ML-DFT (r2SCAN) gives Li4Pd3Ga (R3m) an estimated bandgap energy of 0.0 eV. ML-DFT (r2SCAN) predicts that Ca6CuAg2Pd4Pt2 (P4/mbm) has a ħω_p of 3.6 eV. ML-r²SCAN+U+rVV10 predicts that a (100)-oriented WB2O6 surface (Pbcm) has an ionization energy of 8.5 eV. ML-RPBE predicts that a (001)-oriented TaMnGe surface (Pnma) has an adsorption energy of atomic nitrogen at the GGA-RPBE level of -1.5 eV.